Estimates for ideal, clean interfaces

In(110)/CuAlTe2(110) interface | ML-estimated r2SCAN+rVV10 (remark: this method failed a lab check: work of separation) | work of separation W_sep: 0.65 J m⁻²
Be(0001) coating on Si3N4(0001) (β-silicon nitride type) | ML-estimated r2SCAN+rVV10 (remark: this method failed its lab check) | work of separation W_sep: 1.29 J m⁻²
Cs2HgO2(101)/CeO2(111) interface | ML-estimated r2SCAN+rVV10 | work of separation W_sep: 0.27 J m⁻²
Cmcm ScSi(111) on Fd-3m Ge(110) | ML-estimated r2SCAN+rVV10 (remark: this method failed a lab check: work of separation) | work of separation W_sep: 1.89 J m⁻²
Sr(111) coating on scheelite-type CaMoO4(001) | ML-estimated r2SCAN+rVV10 (remark: this method failed a lab check: a work of adhesion's change between two substrates) | work of separation W_sep: 1.14 J m⁻²
P-62m Pd2Si(10-10) on Cmcm CaSO4(001) | ML-estimated r2SCAN+rVV10 (remark: this method failed a lab check: work of separation) | work of separation W_sep: 0.41 J m⁻²
Fm-3m ZrO2(110) on F-43m ScPdSb(110) | ML-estimated r2SCAN+rVV10 | work of separation W_sep: 1.72 J m⁻²
CoSn(0001)/V3S(101) interface | ML-estimated r2SCAN+rVV10 | work of separation W_sep: 4.05 J m⁻²
I4/mcm Mo5Si3(100) on Fd-3m ScNi2(100) | ML-estimated r2SCAN+rVV10 | work of separation W_sep: 4.34 J m⁻²
fcc Co(110)/Al(110) interface | ML-estimated r2SCAN+rVV10 | work of separation W_sep: 4.12 J m⁻²
NaMgF3(010)/BeAl2O4(101) interface | ML-estimated r2SCAN+rVV10 | work of separation W_sep: 1.9 J m⁻²
Ba2Bi2O5(100)/LaCuO2(01-12) interface | ML-estimated r2SCAN+rVV10 | work of separation W_sep: 0.79 J m⁻²
ScAl3C3(0001)/BaZnO2(10-10) interface | ML-estimated r2SCAN+rVV10 | work of separation W_sep: 3.01 J m⁻²
TiGe2(010)/PtTe(0001) interface | ML-estimated r2SCAN+rVV10 | work of separation W_sep: 0.87 J m⁻²
Fe(110)/Ca3WO6(010) interface | ML-estimated r2SCAN+rVV10 (remark: this method failed a lab check: work of separation) | work of separation W_sep: 1.77 J m⁻²
MnF2(100)/NaI(100) interface | ML-estimated r2SCAN+rVV10 | work of separation W_sep: 0.27 J m⁻²
Tc(10-11)/Co2Si(100) interface | ML-estimated r2SCAN+rVV10 | work of separation W_sep: 5.07 J m⁻²
ZrIr3(111)/RuAl(111) interface | ML-estimated r2SCAN+rVV10 | work of separation W_sep: 4.55 J m⁻²
Cu(001) coating on B-terminated rhenium diboride-type ReB2(0001) | ML-estimated r2SCAN+rVV10 (remark: this method has passed no lab check, and failed one on pairs that react) | work of separation W_sep: 2.94 J m⁻²
NdCd(110)/Dy(10-10) interface | ML-estimated r2SCAN+rVV10 | work of separation W_sep: 1.85 J m⁻²
Pnnm CuSe2(010) on Imm2 Cu2SnTe3(010) | ML-estimated r2SCAN+rVV10 | work of separation W_sep: 0.28 J m⁻²
Mo3Ga(110)/ThS2(011) interface | ML-estimated r2SCAN+rVV10 (remark: this method failed a lab check: work of separation) | work of separation W_sep: 2.51 J m⁻²
Pt(111)/CaAgAs(0001) interface | ML-estimated r2SCAN+rVV10 (remark: this method failed a lab check: work of separation) | work of separation W_sep: 1.78 J m⁻²
Pnma ScAlO3(100) on F-43m BeS(100) | ML-estimated r2SCAN+rVV10 | work of separation W_sep: 1.63 J m⁻²